Machine-learning estimates, not calculations

estimated r2SCAN+rVV10 run on P6/mmm YCu5(0001) on P63mc KSnAs(10-10) (remark: this method failed a lab check: work of separation) finished: work of separation = 1.33 J/m²
estimated r2SCAN+rVV10 run on ferroelectric orthorhombic ZrO2 (100) covered by LuNbO4 (010) finished: work of separation = 2.93 J/m²
estimated r2SCAN+rVV10 run on Ga2AsP (100) [zincblende (110)] covered by Mo5Si3 (110) (remark: this method failed a lab check: work of separation) finished: work of separation = 2.16 J/m²
estimated r2SCAN+rVV10 run on P63/mmc Cr2AlC(0001) on I4/m Nb5Te4(110) finished: work of separation = 2.6 J/m²
estimated r2SCAN+rVV10 run on R-3m PdCoO2(01-12) on Pm-3m Ti3AlN(110) finished: work of separation = 4.36 J/m²
estimated r2SCAN+rVV10 run on TmIn3 (100) covered by ScAl3 (100) finished: work of separation = 1.97 J/m²
estimated r2SCAN+rVV10 run on Au (110) covered by Ti9Se2 (100) finished: work of separation = 3.97 J/m²
estimated r2SCAN+rVV10 run on HfN (100) covered by ThTe (100) finished: work of separation = 2.43 J/m²
estimated r2SCAN+rVV10 run on Li2S (111) covered by PtS (100) finished: work of separation = 1.22 J/m²
estimated r2SCAN+rVV10 run on LaAsTe (101) covered by ZnTe (100) finished: work of separation = 0.51 J/m²
estimated r2SCAN+rVV10 run on Nb2B3 (010) covered by TaAs (101) finished: work of separation = 3.64 J/m²
estimated r2SCAN+rVV10 run on AuSn (0001) covered by NiB (110) finished: work of separation = 2.63 J/m²
estimated r2SCAN+rVV10 run on BiOCl (001) covered by NdHg (110) (remark: this method failed a lab check: work of separation) finished: work of separation = 0.81 J/m²
estimated r2SCAN+rVV10 run on ZnSb (001) covered by CuS (0001) (remark: this method failed a lab check: work of separation) finished: work of separation = 0.84 J/m²
estimated r2SCAN+rVV10 run on Pd (111) covered by Sn (100) finished: work of separation = 3.23 J/m²
estimated r2SCAN+rVV10 run on Ta2GaC (0001) covered by TaRu (101) finished: work of separation = 5.18 J/m²
estimated r2SCAN+rVV10 run on Pnma Ni3B(011) on F-43m ZnS(100) (remark: this method failed a lab check: work of separation) finished: work of separation = 2.19 J/m²
estimated r2SCAN+rVV10 run on Nb (110) on top of C49-type TiSi2 (010) (remark: this method has passed no lab check, and failed one on pairs that react) finished: work of separation = 4.03 J/m²
estimated r2SCAN+rVV10 run on CdSnAs2 (110) covered by CaCrO4 (101) finished: work of separation = 0.55 J/m²
estimated r2SCAN+rVV10 run on InTe (110) covered by Ti5Si3 (10-10) finished: work of separation = 2.2 J/m²
estimated r2SCAN+rVV10 run on Pm-3m BaSnO3(110) on I-42d CuAlTe2(001) finished: work of separation = 1.53 J/m²
estimated r2SCAN+rVV10 run on Sb2Te2Se (0001) covered by cubic CdSe (111)A finished: work of separation = 0.27 J/m²
estimated r2SCAN+rVV10 run on YInO3 (10-10) covered by NdSb (100) (remark: this method failed a lab check: work of separation) finished: work of separation = 1.45 J/m²
estimated r2SCAN+rVV10 run on RbHoS2 (10-14) covered by ZrSi2 (010) (remark: this method failed a lab check: work of separation) finished: work of separation = 1.22 J/m²